Q: What does ML-r²SCAN+rVV10 give for Fm-3m Mg2Si(110) on Fd-3m HfMo2(110) (remark: this method failed a lab check)?
A: The interface separation energy is 3.18 J/m².

Q: What does ML-r²SCAN+rVV10 give for the Mo2C(010) [Pbcn]/WO3(001) [P4/nmm] interface (remark: this method failed a lab check)?
A: The interface separation energy is 1.99 J/m².